Machine-learning estimates, not calculations

Formula	Functional	Remark	W_sep [J/m^2]
face-centered cubic Al (111)/hexagonal YCu₅ (0001) interface	ML-r²SCAN+rVV10	-	3.35
P4/mbm Mo3B2(100) on Fm-3m HoTe(100)	ML-r²SCAN+rVV10	-	2.61
tetragonal TiAl (001)/rhombohedral AgScO₂ (011̄2) interface	ML-r²SCAN+rVV10	this method failed a lab check: work of separation	3.04
orthorhombic ZnSiN₂ (100)/antifluorite K₂S (111) interface	ML-r²SCAN+rVV10	-	0.52
hexagonal Ru₇B₃ (0001)/body-centered cubic K (111) interface	ML-r²SCAN+rVV10	-	1.58
Imma Zn2SnO4(001) [spinel (100)] on I4/mcm RbN3(001)	ML-r²SCAN+rVV10	-	0.77
Pt₃Sn (111)/Ta-terminated TaB₂ (0001) (aluminium diboride structure) interface	ML-r²SCAN+rVV10	this method has passed no lab check, and failed one on pairs that react	4.72
orthorhombic Sr₂PdO₃ (001)/rhombohedral AlF₃ (0001) interface	ML-r²SCAN+rVV10	-	0.47
hexagonal Tc (101̄0)/rhombohedral Bi (011̄2) interface	ML-r²SCAN+rVV10	-	2.39
proustite Ag₃AsS₃ (112̄0)/cubic InP (100) interface	ML-r²SCAN+rVV10	-	1.19
pyrochlore-type La₂Zr₂O₇ (110)/monoclinic Cu₂SnS₃ (010) interface	ML-r²SCAN+rVV10	-	0.97
monoclinic Ta₆S (100)/cubic Ti₂C (110) interface	ML-r²SCAN+rVV10	-	3.8
L12 VRh₃ (100)/polar orthorhombic ZrO₂ (100) interface	ML-r²SCAN+rVV10	this method failed a lab check: work of separation	2.83
orthorhombic Mo₂C (010)/tetragonal InGaAs₂ (112) [zincblende (110)] interface	ML-r²SCAN+rVV10	this method failed a lab check: work of separation	2.34
cubic ZrC (100)/tetragonal Zr₃GeO₈ (001) interface	ML-r²SCAN+rVV10	this method failed a lab check: work of separation	1.52
cubic ScPt₃ (111)/monoclinic Pt₃Si (110) interface	ML-r²SCAN+rVV10	-	3.96
cubic LaPd₃ (111)/tetragonal AuI (001) interface	ML-r²SCAN+rVV10	this method failed a lab check: work of separation	0.86
hexagonal Be (0001)/orthorhombic GeSe (100) interface	ML-r²SCAN+rVV10	this method failed a lab check: work of separation	0.57
cubic LaZn (110)/tetragonal Cu₂WS₄ (001) interface	ML-r²SCAN+rVV10	this method failed a lab check: work of separation	1.15
Cmcm TaB(010) on I-4 Zr3Te(110)	ML-r²SCAN+rVV10	-	4.81
trigonal CaMg₂As₂ (0001)/tetragonal BaSe₃ (100) interface	ML-r²SCAN+rVV10	-	1.07
hexagonal Nb₄AlC₃ (0001)/CaF2-type NiSi₂ (110) interface	ML-r²SCAN+rVV10	-	4.1
Fm-3m Th(110) on Pm-3m Ca3BiN(110)	ML-r²SCAN+rVV10	this method failed a lab check: work of separation	1.11
tetragonal TiAl₃ (112)/CsCl-type VTc (110) interface	ML-r²SCAN+rVV10	-	4.68
cubic Ta₃Al₂C (100)/hexagonal Pt₂Ge (101̄0) interface	ML-r²SCAN+rVV10	-	4.68
tetragonal TaMoN (001)/tetragonal PtS (001) interface	ML-r²SCAN+rVV10	this method failed a lab check: work of separation	1.14
cubic ZrRu (110)/antifluorite Ir₂P (110) interface	ML-r²SCAN+rVV10	-	4.52
I4/mmm Y2BiO2(103) on Fm-3m Al(110)	ML-r²SCAN+rVV10	-	1.24
hexagonal Tc (0001)/tetragonal CdAs₂ (100) interface	ML-r²SCAN+rVV10	this method failed a lab check: work of separation	2.33
Fm-3m La(100) on Fm-3m ZrO2(110)	ML-r²SCAN+rVV10	this method failed a lab check: work of separation	1.68
Fd-3m YRh2(111) on Fm-3m Li2S(111)	ML-r²SCAN+rVV10	this method failed a lab check: work of separation	1.5
rhombohedral Ni₃Se₂ (011̄2)/cubic Lu₂Ti₂O₇ (110) interface	ML-r²SCAN+rVV10	this method failed a lab check: work of separation	0.4